At the ML-r²SCAN level, amorphous S50Al29Mg21 oxide (remark: a learned potential made the glass) shows a formation energy E_f of -2.63 eV atom⁻¹.